A fitted model's guesses (not simulated directly)

With ML-r2SCAN meta-GGA, we obtain for Al alloyed with W (T = 450 K) a grain-boundary segregation free energy ΔG_seg of -0.36 eV.

Calculations on Cu alloyed with Sb (T = 450 K) with ML-r2SCAN meta-GGA yield a grain-boundary segregation free energy ΔG_seg of -0.75 eV.

Calculations on La in Al at 500 K with ML-r2SCAN meta-GGA yield a grain-boundary segregation free energy ΔG_seg of -1.82 eV.

With ML-r2SCAN meta-GGA, we obtain for Au in Ni at 450 K a grain-boundary segregation free energy ΔG_seg of -0.62 eV.

With ML-r2SCAN meta-GGA, we obtain for Sn in Cu at 800 K a grain-boundary segregation free energy ΔG_seg of -0.60 eV.

Calculations on Ba in Cu at 750 K with ML-r2SCAN meta-GGA yield a grain-boundary segregation free energy ΔG_seg of -2.28 eV.

Calculations on Zn in W at 800 K with ML-r2SCAN meta-GGA yield a grain-boundary segregation free energy ΔG_seg of -0.89 eV.

With ML-r2SCAN meta-GGA, we obtain for H in Ru at 800 K a grain-boundary segregation free energy ΔG_seg of -0.49 eV.

Calculations on Ta alloyed with Li (T = 800 K) with ML-r2SCAN meta-GGA yield a grain-boundary segregation free energy ΔG_seg of -0.89 eV.

With ML-r2SCAN meta-GGA, we obtain for Tl in Al at 900 K a grain-boundary segregation free energy ΔG_seg of -0.73 eV.

Calculations on Au alloyed with Ga (T = 600 K) with ML-r2SCAN meta-GGA yield a grain-boundary segregation free energy ΔG_seg of -0.29 eV.

With ML-r2SCAN meta-GGA, we obtain for Cu alloyed with S (T = 400 K) a grain-boundary segregation free energy ΔG_seg of -1.04 eV.

Calculations on Ti alloyed with Bi (T = 700 K) with ML-r2SCAN meta-GGA yield a grain-boundary segregation free energy ΔG_seg of -0.38 eV.

With ML-r2SCAN meta-GGA, we obtain for K in Co at 550 K a grain-boundary segregation free energy ΔG_seg of -1.88 eV.

With ML-r2SCAN meta-GGA, we obtain for Zr in hcp Co at 550 K a grain-boundary segregation free energy ΔG_seg of -0.90 eV.

Calculations on Sb in Mo at 600 K with ML-r2SCAN meta-GGA yield a grain-boundary segregation free energy ΔG_seg of -1.13 eV.

With ML-r2SCAN meta-GGA, we obtain for Pd alloyed with Br (T = 600 K) a grain-boundary segregation free energy ΔG_seg of -0.77 eV.

With ML-r2SCAN meta-GGA, we obtain for Ti alloyed with H (T = 600 K) a grain-boundary segregation free energy ΔG_seg of 0.01 eV.

Calculations on Cu alloyed with Fe (T = 700 K) with ML-r2SCAN meta-GGA yield a grain-boundary segregation free energy ΔG_seg of -0.14 eV.

Calculations on Co in Ru at 500 K with ML-r2SCAN meta-GGA yield a grain-boundary segregation free energy ΔG_seg of -0.33 eV.

With ML-r2SCAN meta-GGA, we obtain for Au alloyed with Be (T = 850 K) a grain-boundary segregation free energy ΔG_seg of -0.52 eV.

With ML-r2SCAN meta-GGA, we obtain for Hf in Ti at 600 K a grain-boundary segregation free energy ΔG_seg of -0.14 eV.

With ML-r2SCAN meta-GGA, we obtain for Ti in Cu at 700 K a grain-boundary segregation free energy ΔG_seg of -0.43 eV.

With ML-r2SCAN meta-GGA, we obtain for Ag alloyed with K (T = 600 K) a grain-boundary segregation free energy ΔG_seg of -0.82 eV.